Surrogate-model predictions

ML-HSE06 predicts that a complex of substitutional Mg on the Si sublattice and Ni at a Si site in 4H-SiC (remark: shallow levels aren't counted) has a thermodynamic charge transition level (0/-1) from the valence band of 0.8 eV.

surrogate HSE06 predicts that the 1NN complex of the Sc_Al substitutional defect with an extra O atom between lattice sites in sapphire (Al2O3) has a binding energy with pair and constituents neutral of 0.6 eV.

ML-HSE06 predicts that F on O's site next to interstitial Li in baddeleyite-type HfO2 has a binding energy (attraction positive) for F_O(+1) + Li_i(+1) → F_O–Li_i(+2) of -0.19 eV.

ML-predicted HSE06 gives Mo substituting for Ga paired with an O interstitial in β-Ga2O3 (space group C2/m) (remark: shallow levels aren't counted) a transition level above valence band (+2/+1) of 1.36 eV.

ML-predicted HSE06 gives the In_Zn substitutional defect with interstitial Zn as its nearest neighbour in wurtzite ZnO (space group P63mc) an energy released by the reaction In_Zn(+1) + Zn_i(+2) → In_Zn–Zn_i(+3) of -1.12 eV.

ML-estimated HSE06 predicts that Cl substituting for N immediately neighbouring an interstitial Ni atom in wurtzite GaN (space group P63mc) (remark: shallow levels aren't counted) has a transition level above valence band (+4/+3) of 0.07 eV.